Output of a DFT surrogate for known or invented materials (not simulated directly):

Compound  Symmetry  Method  ε″ (interband, 2 eV)
trigonal Hf3Mg16Bi4P6Pd8  P-3m1, no. 164  ML-r2SCAN  14.6